# Values estimated by a neural network for real and hypothetical materials (not simulated directly)

At the ML-r2SCAN+U level, Ni6Y2O9 [P3112] shows a predicted energy band gap of 3.04 eV.
At the ML-r²SCAN level, Hf3V3N [Fd-3m] shows a predicted energy band gap of 0.00 eV.
At the ML-r2SCAN+U level, CaNiSbO(PO4)2 [#62] shows a predicted energy band gap of 0.43 eV.
At the ML-r²SCAN level, Mg2Ti3WN6 [R3m] shows a predicted energy band gap of 0.00 eV.
According to ML-r²SCAN, MgVIn5Mo2Rh6 [C2/m] has a predicted energy band gap of 0.00 eV.
According to ML-r2SCAN+U, Lu2Ni3B8O18 [Ama2] has a predicted energy band gap of 3.59 eV.
At the ML-r²SCAN level, Rb3NiYZrSb4 [#1] shows a predicted energy band gap of 0.33 eV.
According to ML-r²SCAN, NiPtPSn [F-43m] has a predicted energy band gap of 0.00 eV.
According to ML-r2SCAN+rVV10, Sr8RhAg2 [#12] has a predicted energy band gap of 0.00 eV.
According to ML-r²SCAN, NbGa2Ir6Pt3 [P4/mmm] has a predicted energy band gap of 0.00 eV.
At the ML-r²SCAN level, Y5Al2O2 [Imma] shows a predicted energy band gap of 0.00 eV.
At the ML-r²SCAN level, Ti4Mo2Al3 [C2/m] shows a predicted energy band gap of 0.00 eV.
According to ML-r²SCAN, Mn3VS8 [#186] has a predicted energy band gap of 0.00 eV.
At the ML-r2SCAN+rVV10 level, Pt3S4 [#166] shows a predicted energy band gap of 0.00 eV.
At the ML-r²SCAN level, Cs3Gd2Br9 [#15] shows a predicted energy band gap of 3.45 eV.
At the ML-r2SCAN+U level, Mn5BeF14 [P-6m2] shows a predicted energy band gap of 0.00 eV.
According to ML-r²SCAN, HfGa5N3 [R3] has a predicted energy band gap of 0.00 eV.
At the ML-r²SCAN level, Ir2BiAl [P4/mmm] shows a predicted energy band gap of 0.00 eV.
At the ML-r²SCAN level, Ba7Nb6O21 [#166] shows a predicted energy band gap of 0.00 eV.
According to ML-r²SCAN, ZrBe5 [P6/mmm] has a predicted energy band gap of 0.00 eV.
At the ML-r²SCAN level, ZrAgAu4 [#12] shows a predicted energy band gap of 0.00 eV.
At the ML-r²SCAN level, Be3Sn [Pmmn] shows a predicted energy band gap of 0.00 eV.
According to ML-r²SCAN, La2InPt9 [#123] has a predicted energy band gap of 0.00 eV.
According to ML-r²SCAN, HfZr3Ti2N3 [#131] has a predicted energy band gap of 0.00 eV.